Output of a DFT surrogate for real and hypothetical materials (not simulated directly):

an ML model of a dielectric-dependent hybrid + spin-orbit coupling run on BaTiO3/LaScO3 on SrTiO3(001) (remark: this method failed a lab check) finished: conduction band discontinuity ΔE_c (positive if higher in LaScO3) = 2.81 eV
an ML model of a dielectric-dependent hybrid + spin-orbit coupling run on PbZrO3/BaTiO3 interface (substrate: SrHf0.5Ti0.5O3(001)) (remark: this method failed a lab check) finished: conduction band discontinuity ΔE_c (positive if higher in BaTiO3) = -0.68 eV
an ML model of a dielectric-dependent hybrid + spin-orbit coupling run on KNbO3/BaGeO3 interface (substrate: SrTiO3(001)) (remark: this method failed a lab check) finished: conduction band discontinuity ΔE_c (positive if higher in BaGeO3) = -1.04 eV
an ML model of a dielectric-dependent hybrid + spin-orbit coupling run on KTaO3/Ba0.5Ca0.5HfO3 on YLuO3(001) (remark: this method failed a lab check) finished: conduction band discontinuity ΔE_c (positive if higher in Ba0.5Ca0.5HfO3) = 2.07 eV
an ML model of a dielectric-dependent hybrid + spin-orbit coupling run on BaTiO3/SrSn0.75Zr0.25O3 interface (substrate: LaAl0.25Sc0.75O3(001)) (remark: this method failed a lab check) finished: conduction band discontinuity ΔE_c (positive if higher in SrZr0.25Sn0.75O3) = 1.42 eV
an ML model of a dielectric-dependent hybrid + spin-orbit coupling run on β-Ga1.5In0.5O3/β-Al0.75In0.5Ga0.75O3 interface (substrate: β-Ga2O3(010)) (remark: this method failed a lab check) finished: conduction band discontinuity ΔE_c (positive if higher in β-Al0.75In0.5Ga0.75O3) = 0.47 eV
an ML model of a dielectric-dependent hybrid + spin-orbit coupling run on KNbO3/BiSc0.5Al0.5O3 interface (substrate: LaSc0.5Lu0.5O3(001)) (remark: this method failed a lab check) finished: conduction band discontinuity ΔE_c (positive if higher in BiAl0.5Sc0.5O3) = 0.70 eV
an ML model of a dielectric-dependent hybrid + spin-orbit coupling run on β-Al0.75In0.5Ga0.75O3/β-Ga1.5Al0.5O3 interface (substrate: β-Ga2O3(010)) (remark: this method failed a lab check) finished: conduction band discontinuity ΔE_c (positive if higher in β-Al0.5Ga1.5O3) = 0.52 eV
an ML model of a dielectric-dependent hybrid + spin-orbit coupling run on K0.5Ag0.5Ta0.75Nb0.25O3/YLuO3 on BiLuO3(001) (remark: this method failed a lab check) finished: conduction band discontinuity ΔE_c (positive if higher in YLuO3) = 3.12 eV
an ML model of a dielectric-dependent hybrid + spin-orbit coupling run on β-In0.25Al0.75GaO3/β-Al1.25In0.25Ga0.5O3 interface (substrate: β-Al0.75In0.5Ga0.75O3(−201)) (remark: this method failed a lab check) finished: conduction band discontinuity ΔE_c (positive if higher in β-Al1.25In0.25Ga0.5O3) = 0.22 eV
an ML model of a dielectric-dependent hybrid + spin-orbit coupling run on KSbO3/NaSbO3 interface (substrate: NdScO3(001)) (remark: this method failed a lab check) finished: conduction band discontinuity ΔE_c (positive if higher in NaSbO3) = 1.11 eV
an ML model of a dielectric-dependent hybrid + spin-orbit coupling run on Ba0.5Sr0.5Hf0.75Ti0.25O3/SrSnO3 on KTaO3(001) (remark: this method failed a lab check) finished: conduction band discontinuity ΔE_c (positive if higher in SrSnO3) = -0.61 eV
an ML model of a dielectric-dependent hybrid + spin-orbit coupling run on SrTiO3/CaSnO3 interface (substrate: CaZrO3(001)) (remark: this method failed a lab check) finished: conduction band discontinuity ΔE_c (positive if higher in CaSnO3) = 0.28 eV
an ML model of a dielectric-dependent hybrid + spin-orbit coupling run on Sr0.5Ba0.5ZrO3/PbSnO3 interface (substrate: CaZrO3(001)) (remark: this method failed a lab check) finished: conduction band discontinuity ΔE_c (positive if higher in PbSnO3) = -1.50 eV
an ML model of a dielectric-dependent hybrid + spin-orbit coupling run on NaTa0.25Nb0.75O3/BiLuO3 on PbHfO3(001) (remark: this method failed a lab check) finished: conduction band discontinuity ΔE_c (positive if higher in BiLuO3) = 1.23 eV
an ML model of a dielectric-dependent hybrid + spin-orbit coupling run on BaTiO3/BiSc0.75Al0.25O3 interface (substrate: PrScO3(001)) (remark: this method failed a lab check) finished: conduction band discontinuity ΔE_c (positive if higher in BiAl0.25Sc0.75O3) = 0.80 eV
an ML model of a dielectric-dependent hybrid + spin-orbit coupling run on KTaO3/NaNbO3 interface (substrate: La0.5Bi0.5Ga0.25Sc0.75O3(001)) (remark: this method failed a lab check) finished: conduction band discontinuity ΔE_c (positive if higher in NaNbO3) = -0.37 eV
an ML model of a dielectric-dependent hybrid + spin-orbit coupling run on β-LaIn0.25Ga0.75O3/β-Ga2O3 on β-Al0.75In0.5Ga0.75O3(001) (remark: this method failed a lab check) finished: conduction band discontinuity ΔE_c (positive if higher in β-Ga2O3) = -0.90 eV
an ML model of a dielectric-dependent hybrid + spin-orbit coupling run on β-AlGa0.75In0.25O3/β-Al0.5In0.25Ga1.25O3 interface (substrate: β-Al0.25In0.25Ga1.5O3(010)) (remark: this method failed a lab check) finished: conduction band discontinuity ΔE_c (positive if higher in β-Al0.5In0.25Ga1.25O3) = -0.38 eV
an ML model of a dielectric-dependent hybrid + spin-orbit coupling run on BaZr0.5Ge0.5O3/BaHf0.75Sn0.25O3 on Ba0.5Sr0.5Hf0.25Sn0.75O3(001) (remark: this method failed a lab check) finished: conduction band discontinuity ΔE_c (positive if higher in BaHf0.75Sn0.25O3) = 0.04 eV
an ML model of a dielectric-dependent hybrid + spin-orbit coupling run on BaTiO3/Sr0.5Ca0.5ZrO3 on Ba0.5Pb0.5ZrO3(001) (remark: this method failed a lab check) finished: conduction band discontinuity ΔE_c (positive if higher in Sr0.5Ca0.5ZrO3) = 2.00 eV
an ML model of a dielectric-dependent hybrid + spin-orbit coupling run on Y0.5Bi0.5ScO3/Ca0.5Pb0.5SnO3 on LaScO3(001) (remark: this method failed a lab check) finished: conduction band discontinuity ΔE_c (positive if higher in Ca0.5Pb0.5SnO3) = -1.11 eV
an ML model of a dielectric-dependent hybrid + spin-orbit coupling run on LaAl0.25Y0.75O3/SrZrO3 on SrTiO3(001) (remark: this method failed a lab check) finished: conduction band discontinuity ΔE_c (positive if higher in SrZrO3) = -1.39 eV
an ML model of a dielectric-dependent hybrid + spin-orbit coupling run on β-In0.5Al0.5GaO3/β-In0.25Al0.75GaO3 interface (substrate: β-Al1.5In0.25Ga0.25O3(010)) (remark: this method failed a lab check) finished: conduction band discontinuity ΔE_c (positive if higher in β-Al0.75In0.25GaO3) = 0.68 eV